Estimated by a model fitted to DFT

ML-r²SCAN+rVV10 predicts that CuS₂ (100) on top of Nb₃Sn (100) has a work of separation of 3.8 J/m^2.
ML-r²SCAN+rVV10 gives Fe₂B (101) on top of Ta₂Si (211) a work of separation of 4.4 J/m^2.
ML-r²SCAN+rVV10 gives CsAgO (101) on top of CaPtF₆ (011̄2) a work of separation of 0.7 J/m^2.
ML-r²SCAN+rVV10 predicts that YGe (111) on top of YIr₂ (110) has a work of separation of 3.2 J/m^2.